Machine-learning estimates for possibly hypothetical materials (not simulated directly).

formula	symmetry	system	theory	remark	result
R-3c GaF3(10-14) on Fd-3m CdAl2Se4(110)	-	-	ML-r²SCAN+rVV10 with HSE06 band edges	-	valence band discontinuity ΔEv (positive if higher in GaF3) -5.57 eV
SnGaNa	P6_3mc	(20-21) surface plane	ML-r2SCAN	-	surface energy γ 0.61 J m⁻²
ScAl3C3(0001) [P6_3/mmc]/ZrO2(101) [P4_2/nmc] stack	-	-	ML-r²SCAN+rVV10	this method failed a lab check	work of interfacial separation 1.33 J m⁻²
LaSr2Ge6	P6/mmm	-	ML-r2SCAN	-	bulk modulus 54 GPa
CuYBaS3	P2_1/m	-	ML-r²SCAN+rVV10	without LO-TO splitting	ω_max(Γ) 303 cm^-1
AlLa2N3	C2/c	-	ML-r2SCAN	-	effective hole mass 1.38 mₑ
Mg2HfP6	Cmmm	-	ML-r2SCAN	-	intrinsic resistivity at 300 K 37.8 μΩ·cm
CaSi(RhO3)2	R-3	N on O's site	ML-HSE06	further charges may be stable	transition level ε(0/-) measured from the VBM 1.94 eV
scandium bromide	C2/m	-	ML-r²SCAN and r²SCAN+rVV10	-	static k value 7.1
amorphous Sb72Te28	-	-	ML-r²SCAN+rVV10	a learned potential made the glass	mass density 6.09 g cm⁻³
Mo3In2Cr3Sc	P-6	-	ML-r2SCAN	-	estimated band gap Eg 0.00 eV
C9H10N2S	P-1	-	ML-r²SCAN+rVV10	-	CBM effective mass 4.6 mₑ